Na5NbO5 [C2/c, monoclinic] by ML-DFT-r2SCAN => α_e 2.53
BeMo3O7 [P6_3, hexagonal] by ML-DFT-r2SCAN => α_e 1.94
K3ScGe2O7 [Cm, monoclinic] by ML-DFT-r2SCAN => α_e 2.71
La8In7RhO24 [Pnma, orthorhombic] by ML-DFT-r2SCAN => α_e 2.10
GeP2S6 [Imm2, orthorhombic] by ML-r2SCAN+rVV10 and r2SCAN => α_e 0.89
distrontium silicate [Pnma, orthorhombic] by ML-DFT-r2SCAN => α_e 2.48
Sr5Mo2O8 [I4/mmm, tetragonal] by ML-DFT-r2SCAN => α_e 2.32
Y2CaF8 [C2/m] by ML-DFT-r2SCAN => α_e 4.8
C4H6CdN8S2 [P21/c] by ML-DFT-r2SCAN => α_e 6.6
Sr3In2As4 [Pnnm, orthorhombic] by ML-r2SCAN+rVV10 and r2SCAN => α_e 0.367
Sr4Cr2MoWO16 [I-4, tetragonal] by ML-DFT-r2SCAN => α_e 9.2
Ge2O3(SeO4) [Pmn2_1, orthorhombic] by ML-r2SCAN+rVV10 and r2SCAN => α_e 2.20
Rb4CaCl6 [R3m] by ML-r2SCAN+rVV10 and r2SCAN => α_e 3.8
NaHoSe2 [R-3m, rhombohedral] by ML-r2SCAN+rVV10 and r2SCAN => α_e 1.72
Sr5V2O8 [I4/mmm, tetragonal] by ML-DFT-r2SCAN => α_e 3.9
Be2Al4Zn3Te6Se5 [C2/c, monoclinic] by ML-DFT-r2SCAN => α_e 0.58
KPr(SeO4)2 [P-1, triclinic] by ML-DFT-r2SCAN => α_e 3.32
bismuth selenide iodide [R-3, rhombohedral] by ML-r2SCAN+rVV10 and r2SCAN => α_e 1.18
TmGe3Mo4IO19 [I2_12_12_1, orthorhombic] by ML-DFT-r2SCAN => α_e 5.3
Cs2La2BeHgS6 [Cmcm, orthorhombic] by ML-r2SCAN+rVV10 and r2SCAN => α_e 2.18
ZnBe2Te3 [P6_3mc, hexagonal] by ML-r2SCAN+rVV10 and r2SCAN => α_e 0.330
SrAu2S4 [I4_1/a, tetragonal] by ML-DFT-r2SCAN => α_e 0.67
TaO(VO4) [P4/n] by ML-DFT-r2SCAN => α_e 2.41
Ac2AlP3 [Pnma, orthorhombic] by ML-r2SCAN+rVV10 and r2SCAN => α_e 0.67